These calculated values have been blurred a little, so none is exact

We ran approximate DFT-HSE06 on O-site C adjacent to an O monovacancy (C_{O}–V_{O}) in alpha-Al2O3 (#167) and found that its (2+/+) thermodynamic transition level above the valence band edge is 2.65 eV. We ran approximate DFT-HSE06 on Hf-site Ca adjacent to O-site F (Ca_{Hf}–F_{O}) in monoclinic HfO2 (remark: the host may rearrange around Ca_Hf–F_O(+1)) and found that its (+/−) thermodynamic transition level above the valence band edge is 0.76 eV.